Estimates, from a fitted model

# ML-estimated Debye temperature [kelvin]; ML-estimated elastic modulus [GPa]; ML-estimated coefficient of thermal conductivity [W/(m K)]
GdPdPb, 198 99 7.3
Sr2ScIrO6, 442 166 3.74
TbIr0.92Mn0.08Si3, 371 176 14.4
Sr2CdTeS6, 243 52 0.82
HgMo0.95S0.05O4, 229 60 1.87
Te4Rh2N, 215 89 4.72
Cu2PtC5N5, 213 27.5 2.64
Zr16ZnNi6, 251 86 4.94
Mn2.871Al0.029Ga, 385 161 8.4
Nd0.2La0.8CuAs2, 271 104 10.5
HfBrNb0.7Ta0.3 [No. 229], 228 103 2.89
GaSn6Se4, 194 47.2 0.96
CaAgZn, 227 52 49.3
TaRuB, 434 406 19.4
Ba2Os2O7, 320 115 2.37
Zn0.05Ni0.95, 459 212 111
Ni5Au2 [No. 12], 298 163 61
Ru0.86C0.14S2, 413 171 8.3
C6FeHg2N6 [No. 147], 194 25.8 2.24
K2SnSe3, 158 21.0 0.84
Al3Tl4, 117 23.6 39.5
TePS, 161 22.3 2.18
Li3Ca8Si8Co5, 378 90 9.0
K2VSO4F3, 285 35.1 1.16